Estimated by a model fitted to DFT

With ML-estimated r2SCAN+rVV10, we obtain for P4/nmm TmOI(001) covered by Fddd Ag$_2$SO$_4$(011) an ideal work of separation of 0.41 J m⁻². Calculations on Cmce P(010) covered by Pbcn AlTaO$_4$(010) with ML-estimated r2SCAN+rVV10 yield an ideal work of separation of 0.36 J m⁻². With ML-estimated r2SCAN+rVV10, we obtain for Pmmn Cu3Sn(001) on Fd-3m LaPt2(100) an ideal work of separation of 2.45 J m⁻². Calculations on Fm-3m LiBr(110) on Pmc21 AlGaN2(100) [wurtzite (11-20)] with ML-estimated r2SCAN+rVV10 yield an ideal work of separation of 0.76 J m⁻². Calculations on P4/nmm AgLaOS(001) covered by P4/mbm Ta$_3$B$_2$(100) with ML-estimated r2SCAN+rVV10 (remark: this method failed a lab check: work of separation) yield an ideal work of separation of 3.21 J m⁻². Calculations on Im-3m Fe(111) on P21/m Zn3Mo2O9(001) with ML-estimated r2SCAN+rVV10 (remark: this method failed a lab check: work of separation) yield an ideal work of separation of 1.89 J m⁻². Calculations on R-3m Al$_4$C$_3$(0001) covered by Pm-3m TmAu(111) with ML-estimated r2SCAN+rVV10 (remark: this method failed a lab check: work of separation) yield an ideal work of separation of 1.63 J m⁻². Calculations on P-3m1 Mg$_3$Sb$_2$(10-11) covered by P6/mmm SrPd$_5$(10-10) with ML-estimated r2SCAN+rVV10 (remark: this method failed a lab check: work of separation) yield an ideal work of separation of 2.59 J m⁻². Calculations on Pm-3m CoAl(110) on P63/mmc InGaO3(0001) with ML-estimated r2SCAN+rVV10 (remark: this method failed a lab check: work of separation) yield an ideal work of separation of 2.19 J m⁻². With ML-estimated r2SCAN+rVV10, we obtain for I-42m Ag$_2$ZnSnS$_4$(001) covered by R-3m NaLuS$_2$(10-14) an ideal work of separation of 0.77 J m⁻². Calculations on R-3m KLuS2(0001) on P-3m1 TiS2(0001) with ML-estimated r2SCAN+rVV10 yield an ideal work of separation of 0.41 J m⁻². Calculations on Nb(110) on SiO2(110) (rutile structure) with ML-estimated r2SCAN+rVV10 (remark: this method failed a lab check: a work of adhesion's change between two substrates) yield an ideal work of separation of 1.76 J m⁻². With ML-estimated r2SCAN+rVV10, we obtain for P6$_3$/mmc BaAgP(10-10) covered by Pm-3m SrHg(100) (remark: this method failed a lab check: work of separation) an ideal work of separation of 1.03 J m⁻². With ML-estimated r2SCAN+rVV10, we obtain for P6$_3$/mmc InSe(0001) covered by Pm-3m ThTe(111) (remark: this method failed a lab check: work of separation) an ideal work of separation of 2.25 J m⁻². Calculations on P2$_1$2$_1$2$_1$ BaGeO$_3$(001) covered by Cmcm NiB(010) with ML-estimated r2SCAN+rVV10 (remark: this method failed a lab check: work of separation) yield an ideal work of separation of 0.73 J m⁻². With ML-estimated r2SCAN+rVV10, we obtain for Ibam Ti6Ge5(010) on Im-3m Fe(110) an ideal work of separation of 3.86 J m⁻². Calculations on Pm-3m YMg(110) covered by P6$_3$/mmc Tm(0001) with ML-estimated r2SCAN+rVV10 yield an ideal work of separation of 2.16 J m⁻². Calculations on F-43m YPtSb(110) covered by R-3m AgScO$_2$(01-12) with ML-estimated r2SCAN+rVV10 yield an ideal work of separation of 1.69 J m⁻². With ML-estimated r2SCAN+rVV10, we obtain for Im-3m W(111) covered by Pnma CoB(001) an ideal work of separation of 4.57 J m⁻². With ML-estimated r2SCAN+rVV10, we obtain for P4/nmm LiOH(001) covered by I-4 Ti$_3$Ge(110) (remark: this method failed a lab check: work of separation) an ideal work of separation of 0.92 J m⁻². Calculations on P4/mmm TiAl(001) covered by Pnma PtSi(100) with ML-estimated r2SCAN+rVV10 yield an ideal work of separation of 4.39 J m⁻². With ML-estimated r2SCAN+rVV10, we obtain for P-3m1 Ta$_2$C(0001) covered by P6$_3$/mcm Zr$_5$Si$_3$(10-10) an ideal work of separation of 4.72 J m⁻². With ML-estimated r2SCAN+rVV10, we obtain for Pm-3m ZrIr$_3$(100) covered by Fm-3m LaH$_2$(110) an ideal work of separation of 2.94 J m⁻². With ML-estimated r2SCAN+rVV10, we obtain for Fe(110)/ZrO$_2$(100) (polar orthorhombic hafnia type) (remark: this method failed a lab check: a work of adhesion's change between two substrates) an ideal work of separation of 1.85 J m⁻².